{"formula": "Cu4TiS4(102) surface", "sg": "I-42m", "xc": "ML-r2SCAN", "adsorption energy of NH3 by r2SCAN [eV]": -1.29}